Task: estimate the ML-r2SCAN result for Cs2FeGeSe4 [P1, No. 1] (remark: without LO-TO splitting).
Answer: highest zone-center phonon frequency 303 cm⁻¹

Q: What does ML-r²SCAN with HSE06 band edges give for CdS(0001) with a ScIr overlayer (remark: this method failed a lab check)?
A: The electron barrier is -0.21 eV.

Q: What does ML-r²SCAN+rVV10 give for Na3GdAs2S8(110) surface [C2/c, No. 15] (from the bulk band edges)?
A: The ionization potential is 6.00 eV.

Task: estimate the ML-r²SCAN+rVV10 result for NaCuIn2Te4 [Pmm2, No. 25].
Answer: mean linear thermal expansion at 300 K 9.4 ppm/K

Task: estimate the ML-HSE06 on a learned potential's paths result for Ca migration by the vacancy mechanism in Ca2SnO4 [Pnma] (charge: 2, path: the easiest).
Answer: migration barrier 0.92 eV

Q: What does ML-HSE06 give for the point defect B_Ga in AlGa7As8 [F-43m, No. 216] (remark: further charges may be stable)?
A: The transition level above valence band (0/-1) is 1.63 eV.

Task: estimate the ML-r2SCAN result for the (010) surface of MgSi2O5 [P2/c].
Answer: ionization potential 7.41 eV

Task: estimate the ML-r²SCAN with HSE06 band edges result for the point defect Cr_Si in BaSi4O9 [P-6c2, No. 188] (at the defect's most favorable μ limit) (remark: further charges may be stable).
Answer: formation energy with Fermi level in mid gap 0.93 eV

Task: estimate the ML-r²SCAN with HSE06 band edges result for the point defect Ga_Ge in kesterite Ag2ZnGeSe4 (at the defect's most favorable μ limit) (remark: further charges may be stable).
Answer: formation energy with Fermi level in mid gap 0.27 eV

Q: What does ML-r²SCAN, quasi-harmonic to first order give for Ti4Mn3Ga [Amm2]?
A: The mean linear thermal expansion at 300 K by r2SCAN is 11.7 10⁻⁶/K.

Q: What does ML-r²SCAN+rVV10 give for Ge6H4Cl2N2NiO [P2/c, No. 13] (remark: without LO-TO splitting)?
A: The highest zone-center phonon frequency is 3116 cm⁻¹.

Task: estimate the ML-r²SCAN with HSE06's shift result for 50.5ZnO–44.2HfO2–5.3La2O3 glass (mol%) (remark: a learned potential made the glass; this method failed a lab check).
Answer: predicted Tauc gap 4.37 eV

Q: What does ML-r²SCAN+rVV10 give for amorphous Fe67Si33 oxide (remark: a learned potential made the glass)?
A: The Young's modulus is 77 GPa.

Q: What does ML-r²SCAN+rVV10 give for 68Ga2O3–32Al2O3 glass (mol%) (remark: a learned potential made the glass)?
A: The Young's modulus is 128 GPa.

Q: What does ML-r²SCAN+rVV10 with HSE06 band edges give for Ti(0001) bonded to TiO2(101) (rutile structure)?
A: The electron barrier is 0.38 eV.

Task: estimate the ML-r²SCAN with HSE06's shift result for 92.3La2O3–7.7TiO2 glass (mol%) (remark: a learned potential made the glass; this method failed a lab check).
Answer: predicted Tauc gap 4.77 eV